Estimates, from a fitted model

For each compound: ML-estimated volume per atom [Å^3]; ML-estimated Young's modulus [GPa]; ML-estimated Debye temperature θ_D [K]; ML-estimated energy of formation [eV/atom]
AlNi14Tb 12.2, 207, 421, -0.23
ClN3Sn3Ti6 (No. 14) 15.0, 165, 378, -1.23
Na2RbV5H10O19 11.4, 46.1, 364, -1.82